Task: estimate the ML-r2SCAN+rVV10 with HSE06 band edges result for an Y₂C(0001) [R3̄m] contact to CuGaTe₂(103) [I4̄2d] (remark: this method failed a lab check).
Answer: n-type SBH 0.57 eV

Task: estimate the ML-r2SCAN+rVV10 with HSE06 band edges result for an AcH₂(110) [Fm3̄m] contact to Mg₂Ge(111) [Fm3̄m] (remark: this method failed a lab check).
Answer: n-type SBH -0.14 eV